Approximate values from a learned model for known or invented materials (not first-principles results)

Calculations on CuIrTeO6 (P-31c) with ML-r2SCAN yield a volume scaling exponent of the magnetic moment of 0.1.
Calculations on Pb15NiS48 (P1, #1) with ML-r2SCAN+rVV10 yield a volume scaling exponent of the magnetic moment of 0.3.
With ML-r2SCAN, we obtain for Li2La2Be17Os2F (Cc, #9) a volume scaling exponent of the magnetic moment of 2.3.
With ML-r2SCAN, we obtain for ZnCuF4 (Cmc2_1, #36) a volume scaling exponent of the magnetic moment of 0.1.
Calculations on Mo3Ru3B8 (Pmm2, #25) with ML-r2SCAN yield a volume scaling exponent of the magnetic moment of 5.9.
With ML-r2SCAN, we obtain for ZnV2Te2O10 (P-1) a volume scaling exponent of the magnetic moment of 0.4.
Calculations on Ba2SIrO6 (P2_1/c, #14) with ML-r2SCAN yield a volume scaling exponent of the magnetic moment of 0.4.
Calculations on Mg2CoB2O6 (P21/c) with ML-r2SCAN+U yield a volume scaling exponent of the magnetic moment of 0.0.